Surrogate-model predictions

Crystal; Method; Remark; Work of separation [J/m²]
Pm-3m Ni3Si(111) on I4/mmm In(001); ML-estimated r²SCAN+rVV10; -; 2.2
PdHg (110)/Si (100); ML-estimated r²SCAN+rVV10; this method failed a lab check: work of separation; 2.11
SrNbO3 (010)/SrS2 (112); ML-estimated r²SCAN+rVV10; this method failed a lab check: work of separation; 1.95
P63/mcm Sc5Ge3(0001) on P-3m1 AgScSe2(0001); ML-estimated r²SCAN+rVV10; this method failed a lab check: work of separation; 2.49
Fm-3m Rb2O(111) on C2/m Ga4GeO8(001); ML-estimated r²SCAN+rVV10; -; 0.69
Nb5Se4 (110)/CuS (0001); ML-estimated r²SCAN+rVV10; -; 1.08
Bi2OS2 (001)/PbI2 (0001) [4H polytype]; ML-estimated r²SCAN+rVV10; -; 0.25
C2/m NbTe2(10-1) on Pnma Ni2Si(001); ML-estimated r²SCAN+rVV10; -; 1.49
Hf (10-11)/Cr5B3 (101); ML-estimated r²SCAN+rVV10; -; 5.33
Ga (010) on top of Hf-ended SrHfO3 (101); ML-estimated r²SCAN+rVV10; this method failed a lab check: a work of adhesion's change between two substrates; 0.86
Mg (0001) on top of tetragonal zirconia-structured HfO2 (001); ML-estimated r²SCAN+rVV10; this method failed a lab check: a work of adhesion's change between two substrates; 0.88
Fm-3m RbF(100) on Fm-3m Li2O(111); ML-estimated r²SCAN+rVV10; -; 0.33